These calculated values have been blurred a little, so none is exact.

The table lists the approximate r2SCAN+rVV10 with HSE06 band edges conduction band discontinuity ΔEc (positive if higher in PbTiO3) for a PbTiO3(110) (Pm-3m)/SrTa2O6(100) (Pnma) stack as about -0.79 eV.
Our approximate PBE0 estimate of the (3+/+) CTL above the VBM for a substitutional C impurity at the O site next to a substitutional F impurity at the O site (CO–FO) in α-quartz SiO2 (P3221, trigonal) (remark: the host may rearrange around C_O–F_O(+3); C_O–F_O(+3) may not be converged; C_O–F_O(+1) has rearranged away from the named sites) is 1.4 eV.
The approximate DFT (r2SCAN) prediction for the E(d = 4.16 Å) − E(nearest pair) for q = -1 (lowest found) of a substitutional N impurity at the O site next to a substitutional Ti impurity at the Hf site (NO–TiHf) in HfO2 (Pca21, orthorhombic) is 0.17 eV.
Applied to a substitutional La impurity at the Hf site next to a vacancy on the O sublattice (LaHf–VO) in zircon-type HfSiO4, approximate hybrid DFT (HSE06) gives the (-/2-) CTL above the VBM as about 6.9 eV.
The approximate DFT (r2SCAN) prediction for the unrelaxed work of separation of HfO2 covered by largely disordered LuRh, with 4.5 interfacial O atoms per nm² (remark: a learned potential made the glass) is about 4.07 J/m2.
In approximate HSE06 + SOC, the change in electron Schottky barrier height associated with Ga_Si in the film at the a-Ti0.50Si0.50/Si interface (sample 15, site 10, neighbors: 6 Ti, 2 Si) is -0.15 eV.
With exchange and correlation described by approximate DFT (r2SCAN), the unrelaxed work of separation for Al2O3 covered by crystalline TaN, with 7 interfacial O atoms per nm² (remark: a learned potential made the glass) is about 3.3 J/m2.
